According to ML-r²SCAN, Lu5Sc9Ge6W2C7 (Cmmm) has a ħω_p of 1.95 eV. According to ML-r²SCAN, ErRhB4 (Pbam) has a modulus of rigidity (G) of 161 GPa. At the ML-HSE level, Li15CuBi16O32 (R-3m) shows an E_form of -1.35 eV per atom. At the ML-r2SCAN with HSE06's shift level, amorphous B0.46Zn0.24Si0.2Al0.1O1.48 (remark: a learned potential made the glass; this method failed a lab check) shows a predicted Tauc optical gap of 5.30 eV. At the ML-r²SCAN level, MnAl5 (R-3c) shows an incompressibility of 88 GPa. According to ML-HSE, Li2ZrN2 (P6_3mc) has a predicted energy band gap of 2.74 eV. At the ML-r²SCAN level, the (10-11) surface plane of Zr3Ni2Cu4 (P-62m) shows an electron work function of 3.81 eV. At the ML-r²SCAN level, crystalline TaNbN2 on an Al2O3 substrate, with 4.5 interfacial O atoms per nm² (remark: a learned potential made the glass) shows an ideal work of separation with unrelaxed surfaces of 3.98 J/m2. According to ML-r²SCAN, La2Rh2Ag (P4/mbm) has a ħω_p of 3.20 eV. According to ML-r²SCAN, the (150) surface plane of BaCa2Sn3 (Cmcm) has an electron work function of 3.07 eV. According to ML-r²SCAN, a pair of Fe_Mo and Mo_Fe antisite defects in Tl2FeMoO6 (I-4m2) (charge: 0) has a formation energy of a close antisite pair of 1.65 eV. According to ML-r2SCAN+rVV10 with HSE06 band edges, a Nb2CS2 contact to MoSSe monolayer (Se side down) (remark: this method failed a lab check) has an n-type barrier height of 1.73 eV. At the ML-HSE06 + spin-orbit coupling level, the Ge/Zn0.5625Cd0.4375S0.875Te0.125 heterojunction, (001) orientation, at the in-plane lattice constant of InP (remark: this method failed a lab check) shows a valence band offset Ev(Ge) − Ev(Zn0.5625Cd0.4375S0.875Te0.125) of 1.47 eV. According to ML-r²SCAN, CsKRbTlBr9Cl9 (P-1) has an E_form of -0.85 eV per atom. At the ML-r²SCAN level, the (100) surface plane of CaYCo2N2 (P-4m2) shows an electron work function of 2.96 eV. At the ML-r2SCAN+rVV10 level, Cs4Ge2Br3Cl9 (P1) shows an electron effective mass m* of 0.86 m_e.